Machine-learning estimates, not calculations

KTbS2 (10-14) [R-3m] covered by Pt2Si (112) [I4/mmm] / ML-estimated r2SCAN+rVV10 (remark: this method failed a lab check: work of separation) / interface separation energy 1.1 J m-2
I4/mmm SrGa4(101) on Pnma GaO2H(100) / ML-estimated r2SCAN+rVV10 (remark: this method failed a lab check: work of separation) / interface separation energy 0.8 J m-2
W (110) [Im-3m] covered by RhTe (10-10) [P63/mmc] / ML-estimated r2SCAN+rVV10 / interface separation energy 3 J m-2
NaAlF4 (010) [Cmcm] covered by MgS (100) [Fm-3m] / ML-estimated r2SCAN+rVV10 / interface separation energy 0.3 J m-2
Os (0001)/Cu2O (111) / ML-estimated r2SCAN+rVV10 (remark: this method failed a lab check: a work of adhesion's change between two substrates) / work of interfacial separation per unit area 2.7 J m-2
I4/mcm Ta2Si(211) on Cmcm CrB(111) / ML-estimated r2SCAN+rVV10 / interface separation energy 4.8 J m-2
P4/mmm Ba2Nb5O9(001) on Pm-3m CoAl(111) / ML-estimated r2SCAN+rVV10 / interface separation energy 2.2 J m-2
Cu (100) [Fm-3m] covered by Co (111) [Fm-3m] / ML-estimated r2SCAN+rVV10 / interface separation energy 3.6 J m-2